Estimated by a model fitted to DFT

With ML-HSE06 hybrid DFT, we obtain for a complex of Mg incorporated on the Al sublattice and Nb incorporated on the Al sublattice in alpha-Al$_2$O$_3$ [#167] (remark: shallow levels aren't counted) a transition level above valence band (-1/-2) of 7.51 eV.
With surrogate HSE06 hybrid DFT, we obtain for a complex of Al incorporated on the C sublattice and Sc incorporated on the Si sublattice in 4H-SiC (remark: shallow levels aren't counted) a transition level above valence band (0/-1) of 1.6 eV.
With ML-predicted HSE06 hybrid DFT, we obtain for a complex of a N self-interstitial and O in an interstitial position in wurtzite GaN [#186] (remark: shallow levels aren't counted) a transition level above valence band (+1/0) of 2.13 eV.
With ML-HSE06 hybrid DFT, we obtain for a complex of P incorporated on the Hf sublattice and Sr incorporated on the Hf sublattice in monoclinic HfO$_2$ (remark: shallow levels aren't counted) a transition level above valence band (-1/-3) of 4.56 eV.
With ML-estimated HSE06 hybrid DFT, we obtain for a complex of Zr incorporated on the Si sublattice and the Hf vacancy in HfSiO$_4$ [#141] (remark: shallow levels aren't counted) a transition level above valence band (-2/-4) of 2.4 eV.
With ML-HSE06 hybrid DFT, we obtain for a complex of O on a lattice site and Be in an interstitial position in C [#227] (remark: shallow levels aren't counted) a transition level above valence band (+1/0) of 2.1 eV.
With surrogate HSE06 hybrid DFT, we obtain for a complex of C incorporated on the Ce sublattice and F incorporated on the O sublattice in cubic CeO$_2$ (remark: shallow levels aren't counted) a transition level above valence band (+2/+1) of 0.76 eV.
Calculations on a complex of Ga incorporated on the O sublattice and P incorporated on the Sn sublattice in alpha-SnO [#129] with ML-predicted HSE06 hybrid DFT (remark: shallow levels aren't counted) yield a transition level above valence band (+3/+2) of 0.04 eV.
With estimated HSE06 hybrid DFT, we obtain for a complex of S incorporated on the O sublattice and Si incorporated on the O sublattice in ordered Hf$_{0.5}$Zr$_{0.5}$O$_2$ [#7] (an ordered alloy) (remark: shallow levels aren't counted) a transition level above valence band (0/-2) of 3.8 eV.
With surrogate HSE06 hybrid DFT, we obtain for Ba on In's site next to interstitial F in zinc-blende InP [F-43m] (remark: shallow levels aren't counted) a transition level above valence band (-1/-2) of 0.76 eV.
With ML-predicted HSE06 hybrid DFT, we obtain for a complex of P incorporated on the S sublattice and Sb incorporated on the Mo sublattice in 2H-MoS$_2$ (remark: shallow levels aren't counted) a transition level above valence band (0/-1) of 0.16 eV.
Calculations on a vacancy of O next to interstitial K in beta-Ga2O3 [C2/m] with surrogate HSE06 hybrid DFT (remark: shallow levels aren't counted) yield a transition level above valence band (+3/+1) of 2.4 eV.
Calculations on a complex of Be in an interstitial position and Co in an interstitial position in cubic Y$_2$O$_3$ with surrogate HSE06 hybrid DFT (remark: shallow levels aren't counted) yield a transition level above valence band (+3/+2) of 3.65 eV.
Calculations on As on O's site next to interstitial F in InGaZnO4 [P2/m] (an ordered alloy) with ML-predicted HSE06 hybrid DFT (remark: shallow levels aren't counted) yield a transition level above valence band (+2/+1) of 1.59 eV.
With estimated HSE06 hybrid DFT, we obtain for As on N's site next to As on N's site in wurtzite AlN [P63mc] (remark: shallow levels aren't counted) a transition level above valence band (+2/+1) of 1.8 eV.
Calculations on C on La's site next to N on O's site in hexagonal La2O3 [P-3m1] with ML-HSE06 hybrid DFT (remark: shallow levels aren't counted) yield a transition level above valence band (+3/0) of 2.18 eV.